{"formula": "In3Rh2AuZn3", "sg": "P-62m, no. 189", "xc": "ML-r²SCAN", "L*": 77}
{"formula": "Sr4PdAu3", "sg": "Pmm2, no. 25", "xc": "ML-r²SCAN", "L*": 73}
{"formula": "La4BiS3", "sg": "Pmmm", "xc": "ML-r²SCAN+rVV10", "L*": 55}
{"formula": "EuNi6S8", "sg": "R-3, no. 148", "xc": "ML-r²SCAN", "L*": 71}
{"formula": "Y5SeS4", "sg": "C2/m, no. 12", "xc": "ML-r²SCAN", "L*": 88}
{"formula": "Ir14NiSn", "sg": "P-6m2", "xc": "ML-r²SCAN", "L*": 87}
{"formula": "LaZrTaGe2", "sg": "I-4m2, no. 119", "xc": "ML-r²SCAN", "L*": 75}
{"formula": "NiAg5", "sg": "I4/mcm, no. 140", "xc": "ML-r²SCAN", "L*": 86}
{"formula": "La2TiMo4Pd11", "sg": "Immm, no. 71", "xc": "ML-r²SCAN", "L*": 80}
{"formula": "Te2C", "sg": "Pnnm, no. 58", "xc": "ML-r²SCAN", "L*": 66}
{"formula": "ScPd5P", "sg": "P4/mmm", "xc": "ML-r²SCAN", "L*": 81}
{"formula": "Ba4GaAl3", "sg": "Pmm2, no. 25", "xc": "ML-r²SCAN", "L*": 72}
{"formula": "Mn2Al7CrCo4", "sg": "Immm", "xc": "ML-r²SCAN", "L*": 74}
{"formula": "La3InTe2", "sg": "Immm, no. 71", "xc": "ML-r²SCAN+rVV10", "L*": 65}
{"formula": "Nb4MoRu", "sg": "P4/mmm", "xc": "ML-r²SCAN", "L*": 83}
{"formula": "Sr2Ag4Fe3In", "sg": "P-4m2, no. 115", "xc": "ML-r²SCAN", "L*": 82}
{"formula": "CaNiCdN", "sg": "P4/nmm, no. 129", "xc": "ML-r²SCAN", "L*": 79}
{"formula": "ZrScSi4Sb4Ir5", "sg": "Pmmm, no. 47", "xc": "ML-r²SCAN", "L*": 73}
{"formula": "La2Pd", "sg": "I4/mcm, no. 140", "xc": "ML-r²SCAN", "L*": 85}
{"formula": "Ba6Au5Ge", "sg": "Immm, no. 71", "xc": "ML-r²SCAN", "L*": 72}
{"formula": "CaAg2P2", "sg": "I4/mmm, no. 139", "xc": "ML-r²SCAN", "L*": 69}
{"formula": "TaHfAu", "sg": "P21/m", "xc": "ML-r²SCAN", "L*": 77}
{"formula": "Cr4AsTe2S", "sg": "P2/m, no. 10", "xc": "ML-r²SCAN+rVV10", "L*": 67}
{"formula": "Sr2Pt4Al3Ga", "sg": "P-4m2, no. 115", "xc": "ML-r²SCAN", "L*": 84}
{"formula": "NbCrFe4", "sg": "F-43m, no. 216", "xc": "ML-r²SCAN", "L*": 82}
{"formula": "Sc2RhGa2", "sg": "P63/mmc, no. 194", "xc": "ML-r²SCAN", "L*": 76}
{"formula": "CaLa2Pt2", "sg": "P4/mbm, no. 127", "xc": "ML-r²SCAN", "L*": 74}
{"formula": "Ba3Sn2As7PAu9", "sg": "C2, no. 5", "xc": "ML-r²SCAN", "L*": 73}
{"formula": "Ti2AuB2", "sg": "Cmmm, no. 65", "xc": "ML-r²SCAN", "L*": 74}
{"formula": "Y3UCu5Re2", "sg": "C2", "xc": "ML-r²SCAN", "L*": 80}
{"formula": "ScHfNiPd", "sg": "P4mm, no. 99", "xc": "ML-r²SCAN", "L*": 70}
{"formula": "Zr2Au", "sg": "I4/mcm", "xc": "ML-r²SCAN", "L*": 82}